## AlP0.3125Sb0.6875/In0.8125Al0.1875As0.5Sb0.5 on GaSb(001)
ML-HSE06 + SOC results
remark: this method failed a lab check
valence band offset of AlP0.3125Sb0.6875 with respect to In0.8125Al0.1875As0.5Sb0.5: -0.27 eV

## In0.125Al0.3125Ga0.5625N/In0.125Al0.875N interface on a (0001) GaN substrate
ML-HSE06 + SOC results
remark: this method failed a lab check
valence band offset of In0.125Al0.3125Ga0.5625N with respect to In0.125Al0.875N: 0.36 eV

## gallium nitride/In0.1875Al0.625Ga0.1875N interface on a (0001) AlN substrate
ML-HSE06 + SOC results
remark: this method failed a lab check
valence band offset of GaN with respect to In0.1875Al0.625Ga0.1875N: 0.20 eV

## In0.125Al0.875N/Al0.25Ga0.75N interface on a (0001) Al0.5Ga0.5N substrate
ML-HSE06 + SOC results
remark: this method failed a lab check
valence band offset of In0.125Al0.875N with respect to Al0.25Ga0.75N: -0.28 eV

## silicon/ZnSe0.625Te0.375 interface on a (001) GaAs substrate
ML-HSE06 + SOC results
remark: this method failed a lab check
valence band offset of Si with respect to ZnSe0.625Te0.375: 0.19 eV

## GaAs0.75P0.25/germanium interface on a (001) Si0.75Ge0.25 substrate
ML-HSE06 + SOC results
remark: this method failed a lab check
valence band offset of GaAs0.75P0.25 with respect to Ge: -0.71 eV

## Al0.25Ga0.75Sb/Hg0.375Zn0.625S0.0625Se0.9375 interface on a (001) InP substrate
ML-HSE06 + SOC results
remark: this method failed a lab check
valence band offset of Al0.25Ga0.75Sb with respect to Hg0.375Zn0.625S0.0625Se0.9375: 1.26 eV

## In0.4375Al0.1875Ga0.375As0.5Sb0.5/In0.5Al0.5As0.5Sb0.5 interface on a (001) In0.4375Al0.5625As substrate
ML-HSE06 + SOC results
remark: this method failed a lab check
valence band offset of In0.4375Al0.1875Ga0.375As0.5Sb0.5 with respect to In0.5Al0.5As0.5Sb0.5: 0.13 eV

## GaP0.4375Sb0.5625/AlAs0.6875Sb0.3125 interface on a (001) ZnTe substrate
ML-HSE06 + SOC results
remark: this method failed a lab check
valence band offset of GaP0.4375Sb0.5625 with respect to AlAs0.6875Sb0.3125: 0.48 eV

## In0.5625Ga0.4375As/In0.0625Al0.625Ga0.3125As on InP(110)
ML-HSE06 + SOC results
remark: this method failed a lab check
valence band offset of In0.5625Ga0.4375As with respect to In0.0625Al0.625Ga0.3125As: 0.22 eV

## Hg0.1875Cd0.8125S/Al0.375Ga0.625As0.375Sb0.625 on InP(001)
ML-HSE06 + SOC results
remark: this method failed a lab check
valence band offset of Hg0.1875Cd0.8125S with respect to Al0.375Ga0.625As0.375Sb0.625: -1.56 eV

## Al0.5Ga0.5P/Al0.6875Ga0.3125As0.0625P0.9375 on GaP(001)
ML-HSE06 + SOC results
remark: this method failed a lab check
valence band offset of Al0.5Ga0.5P with respect to Al0.6875Ga0.3125As0.0625P0.9375: 0.04 eV

## In0.25Al0.75As0.25P0.75/Zn0.3125Cd0.6875S0.9375Se0.0625 on ZnS0.75Te0.25(001)
ML-HSE06 + SOC results
remark: this method failed a lab check
valence band offset of In0.25Al0.75As0.25P0.75 with respect to Zn0.3125Cd0.6875S0.9375Se0.0625: 0.75 eV

## Zn0.625Mg0.375S0.375Se0.625/In0.5625Al0.4375As interface on a (001) Ge substrate
ML-HSE06 + SOC results
remark: this method failed a lab check
valence band offset of Zn0.625Mg0.375S0.375Se0.625 with respect to In0.5625Al0.4375As: -1.38 eV

## In0.6875Al0.3125P/In0.8125Ga0.1875As0.8125P0.1875 interface on a (001) InP substrate
ML-HSE06 + SOC results
remark: this method failed a lab check
valence band offset of In0.6875Al0.3125P with respect to In0.8125Ga0.1875As0.8125P0.1875: -0.48 eV

## Zn0.0625Mg0.9375S0.75Se0.25/Si0.4375Ge0.4375Sn0.125 interface on a (001) In0.625Al0.375P substrate
ML-HSE06 + SOC results
remark: this method failed a lab check
valence band offset of Zn0.0625Mg0.9375S0.75Se0.25 with respect to Si0.4375Ge0.4375Sn0.125: -2.28 eV